# Values estimated by a neural network for materials that may not exist (not simulated directly)

- MgMnScS4 [C2/c, no. 15], chlorine at the sulfur position: ML-r²SCAN+rVV10 with HSE06 band edges (remark: further charges may be stable) (+/0) defect level above the top of the valence band 1.18 eV
- NNi3Pt2 [P6422, no. 181]: ML-r2SCAN bulk resistivity at room temperature 31.0 μΩ-cm
- K4Ce3ScS8 [C2/c, no. 15]: ML-r²SCAN+rVV10 formation energy from the elements -2.11 eV atom⁻¹
- In0.5625Ga0.4375As0.1875P0.8125/GaAs, strained to InP (110): ML-HSE06 with spin–orbit coupling (remark: this method failed a lab check) valence-band offset (In0.5625Ga0.4375As0.1875P0.8125 minus GaAs) -0.37 eV
- Rb4HfAuI9Br2 [Imm2, no. 44]: ML-r²SCAN+rVV10 me* 0.75 m0
- TmCuO2 [P3m1, no. 156], (11-20) surface plane, from the bulk band edges: ML-r2SCAN (remark: 4f levels left out) ionization energy 3.92 eV
- ZnO(000-1)/Ca5Au2 interface: ML-r²SCAN with HSE06 band edges (remark: this method failed a lab check) electron injection barrier -0.06 eV
- Ga4Si4RuO2 [Cmmm]: ML-r2SCAN formation energy from the elements -0.73 eV atom⁻¹